Estimates for ideal, clean interfaces

cubic FeCo(110)/monoclinic Ga2O3(100) stack by ML-r2SCAN+rVV10 (remark: this method failed a lab check: work of separation) → work of interfacial separation 1.23 J m-2
P63/mmc SrIn2P2(0001) on F-43m CdS(111)A by ML-r2SCAN+rVV10 → work of interfacial separation 1.05 J m-2
NaCl-type NdSb(100)/λ-LaBO3(101) stack by ML-r2SCAN+rVV10 (remark: this method failed a lab check: work of separation) → work of interfacial separation 0.66 J m-2
Ni(001)–Ta2B(101) interface by ML-r2SCAN+rVV10 (remark: this method has passed no lab check, and failed one on pairs that react) → work of separation (WoS) 4.96 J m-2
cubic NiAl(110)/cubic SrF2(111) stack by ML-r2SCAN+rVV10 (remark: this method failed a lab check: work of separation) → work of interfacial separation 0.48 J m-2
cubic V3Ge(111)/hexagonal Ta2GaC(0001) stack by ML-r2SCAN+rVV10 → work of interfacial separation 4.5 J m-2
anti-ThCr2Si2-type La2BiO2(103)/orthorhombic TiGe2(111) stack by ML-r2SCAN+rVV10 → work of interfacial separation 1.01 J m-2
tetragonal Sr2TiO4(001)/cubic Xe(100) stack by ML-r2SCAN+rVV10 → work of interfacial separation 0.18 J m-2
rhombohedral Zr3O(0001)/hexagonal BeO(0001)A stack by ML-r2SCAN+rVV10 (remark: this method failed a lab check: work of separation) → work of interfacial separation 3.09 J m-2
orthorhombic CaTiO3(001)/palmierite-type Sr3V2O8(01-12) stack by ML-r2SCAN+rVV10 → work of interfacial separation 1.35 J m-2
hexagonal TiB2(10-11)/cubic InSb(110) stack by ML-r2SCAN+rVV10 (remark: this method failed a lab check: work of separation) → work of interfacial separation 1.34 J m-2
Fd-3m Bi2Ru2O7(100) on Cmcm NiB(010) by ML-r2SCAN+rVV10 → work of interfacial separation 1.27 J m-2